Throughout this document, values are a machine-learned model's estimates of what the named functional would produce, not calculations or measurements. Some random noise has been added.

As for an Au atom occupying a Ge lattice site paired with a W atom occupying a Ge lattice site (AuGe–WGe) in zinc-blende Si0.5Ge0.5 (compositionally ordered alloy), the association energy (neutral pair from neutral constituents, positive if bound) with estimated HSE comes out at 0.16 eV.
In this work, the vacancy-dopant cluster binding energy (amount by which the neutral cluster lies below all its isolated neutral parts) for a vacancy whose nearest neighbours include two B and two Bi in diamond-cubic Ge (Fd-3m) at the estimated HSE level is about 3.4 eV.
The table lists the estimated HSE binding energy (neutral pair from neutral constituents, energy cost of separating the pair) for the Pd_i-Nb_i associate in diamond cubic Si (#227) as 1.3 eV.
In estimated HSE, the trapping energy (energy released when the neutral cluster binds one more neutral interstitial) associated with interstitial Fe bound to a vacancy whose nearest neighbours include four P in diamond cubic Si is 2.59 eV.
Estimated pairing energy (neutral pair from neutral constituents, energy cost of separating the pair) for F at the Ge position next to Mn at the Si position (F_Ge–Mn_Si) in zinc-blende Si0.5Ge0.5 (ordered alloy) (estimated HSE): 1.81 eV.
What does estimated HSE give for the binding energy (positive if they attract) (between neutral defects) of a F–Zr defect pair (F<sub>Ge</sub>–Zr<sub>Si</sub>) in zinc-blende Si<sub>0.5</sub>Ge<sub>0.5</sub> (F-43m, No. 216, alloy in an ordered configuration)? about 3.1 eV.
